Estimated by a model fitted to DFT

With ML-predicted HSE06, we obtain for diffusion of interstitial germanium in aluminum nitride in P6_3mc (wurtzite, q = +2) a migration barrier of 1.1 eV.
With ML-r²SCAN, we obtain for diffusion of interstitial nitrogen in alumina in R-3c (corundum, q = +1) a migration barrier of 2.1 eV.
Calculations on vacancy-mediated cadmium diffusion on the gallium sublattice in gallium oxide in C2/m (β-phase, q = -4) with estimated HSE06 yield a migration barrier of 2.02 eV.
With ML-r²SCAN, we obtain for diffusion of interstitial tungsten in lanthanum aluminate in R-3c (rhombohedral, q = 0) a migration barrier of 1.78 eV.
With ML-predicted HSE06, we obtain for diffusion of interstitial vanadium in zirconia in P4_2/nmc (tetragonal, q = 0) a migration barrier of 1.95 eV.
Calculations on diffusion of interstitial antimony in scandium oxide in Ia-3 (bixbyite, q = +5) with ML-predicted HSE06 yield a migration barrier of 2.51 eV.
Calculations on vacancy-mediated silicon diffusion on the sulfur sublattice in zinc sulfide in F-43m (zinc-blende, q = +2) with surrogate HSE06 yield a migration barrier of 1.73 eV.
With ML-estimated HSE06, we obtain for diffusion of interstitial lanthanum in yttrium oxyfluoride in R-3m (rhombohedral, q = +3) a migration barrier of 2.31 eV.
Calculations on diffusion of interstitial magnesium in zinc telluride in F-43m (zinc-blende, q = +2) with ML-predicted r²SCAN yield a migration barrier of 0.65 eV.
Calculations on H migration by the vacancy mechanism in SiC in P63mc (4H, on C's site, paired with a vacancy of C, charge +1) with ML-estimated r²SCAN yield a migration barrier of 2.71 eV.
With ML-r²SCAN, we obtain for diffusion of interstitial chromium in germanium dioxide in P4_2/mnm (rutile, q = +1) a migration barrier of 0.58 eV.
Calculations on diffusion of interstitial ruthenium in cadmium telluride in F-43m (zinc-blende, q = +2) with ML-estimated r²SCAN yield a migration barrier of 0.93 eV.
Calculations on diffusion of interstitial palladium in boron nitride in P6_3/mmc (hexagonal, q = +2) with ML-estimated r²SCAN yield a migration barrier of 0.4 eV.
With ML-predicted r²SCAN, we obtain for diffusion of interstitial molybdenum in InGaAs2 in P-4m2 (ordered zinc-blende, q = +1) a migration barrier of 0.66 eV.
With estimated r²SCAN, we obtain for diffusion of interstitial titanium in zinc oxide in P6_3mc (wurtzite, q = +4) a migration barrier of 1.47 eV.
With ML-predicted HSE06, we obtain for vacancy-mediated tellurium diffusion on the carbon sublattice in carbon in Fd-3m (diamond-cubic, q = -2) a migration barrier of 10.07 eV.
With surrogate r²SCAN, we obtain for diffusion of interstitial indium in cuprous oxide in Pn-3m (cuprite, q = +3) a migration barrier of 0.56 eV.
Calculations on In migration by the interstitial mechanism in LiTaO3 in R3c (rhombohedral, charge +3) with ML-estimated r²SCAN yield a migration barrier of 2.04 eV.
With estimated r²SCAN, we obtain for diffusion of interstitial silver in hafnium oxide in Pca2_1 (polar orthorhombic, q = +2) a migration barrier of 1.71 eV.
Calculations on diffusion of interstitial hafnium in zinc selenide in F-43m (zinc-blende, q = +4) with ML-estimated r²SCAN yield a migration barrier of 1.71 eV.
Calculations on diffusion of interstitial boron in YAG in Ia-3d (garnet, q = -1) with estimated r²SCAN yield a migration barrier of 1.32 eV.
With ML-estimated r²SCAN, we obtain for vacancy-mediated arsenic diffusion on the nickel sublattice in nickel monosilicide in Pnma (orthorhombic) a migration barrier of 2.31 eV.
With ML-HSE06, we obtain for diffusion of interstitial oxygen in silicon nitride in P6_3/m (β-phase, q = +2) a migration barrier of 1.62 eV.
With surrogate r²SCAN, we obtain for Li migration by the interstitial mechanism in WS2 in P63/mmc (bulk 2H, charge +1) a migration barrier of 0.6 eV.